Calculated results with some random noise added

approximate HSE predicts that the tantalum-hydrogen pair (Ta_Hf–H_i) in hafnium oxide (HfO2) (Pca21, no. 29) has a binding energy (positive if they attract) (Ta_Hf(+1) + H_i(+1) → Ta_Hf–H_i(+2)) of -0.05 eV.

approximate HSE gives Sc on Zr's site next to Sc on Zr's site in monoclinic ZrO2 (P21/c) a binding energy (positive if they attract) (Sc_Zr(-1) + Sc_Zr(-1) → Sc_Zr–Sc_Zr(-2)) of -0.12 eV.

approximate HSE predicts that the calcium-calcium pair (Ca_Al–Ca_Al) in aluminum nitride (AlN) has a binding energy (positive if they attract) (Ca_Al(0) + Ca_Al(+1) → Ca_Al–Ca_Al(+1)) of 0.4 eV.

approximate HSE predicts that an oxygen–silicon divacancy (V_O–V_Si) in alpha-quartz silica has a transition level below conduction band (0/-1) of 4.14 eV.

approximate r²SCAN gives Cl_i diffusion in α-quartz germanium dioxide (singly positive) a migration barrier (along [0 0 1]) of 1.34 eV.

approximate HSE gives the lithium-vacancy pair (Li_Zn–V_Zn) in zinc selenide (ZnSe) (remark: Li_Zn–v_Zn can rearrange into a lower defect; the host may rearrange around v_Zn(+1)) a binding energy (positive if they attract) (Fermi level at the valence band's top) of 0.76 eV.

approximate r²SCAN gives carbon-vacancy-assisted migration of carbon-site oxygen in 4H-silicon carbide (doubly positive) a migration barrier (within the (0 0 1) plane) of 4.28 eV.

approximate HSE gives the scandium-titanium pair (Sc_Mg–Ti_Mg) in magnesium oxide (MgO) a binding energy (positive if they attract) (Sc_Mg(+1) + Ti_Mg(+1) → Sc_Mg–Ti_Mg(+2)) of -0.13 eV.

approximate HSE gives the manganese-vacancy pair (Mn_Ga–V_Ga) in gallium nitride (GaN) a binding energy (positive if they attract) (Mn_Ga(+1) + v_Ga(0) → Mn_Ga–v_Ga(+1)) of 0.6 eV.

approximate HSE predicts that Mg on Ti's site next to Nb on Ti's site in rutile TiO2 (P42/mnm) (remark: sensitive to the host's soft mode; the host may rearrange around Mg_Ti–Nb_Ti(+1)) has a binding energy (positive if they attract) (Mg_Ti(0) + Nb_Ti(+1) → Mg_Ti–Nb_Ti(+1)) of -0.21 eV.

approximate HSE gives Zn on Ga's site next to a vacancy of Ga in zinc-blende GaAs (F-43m) (remark: Zn_Ga–v_Ga can rearrange into a lower defect; v_Ga can rearrange into a lower defect) a binding energy (positive if they attract) (Zn_Ga(-1) + v_Ga(-2) → Zn_Ga–v_Ga(-3)) of -0.34 eV.

approximate HSE predicts that the gold-boron pair (Au_Si–B_Si) in silicon (Si) has a binding energy (positive if they attract) (Au_Si(+1) + B_Si(-1) → Au_Si–B_Si(0)) of -0.04 eV.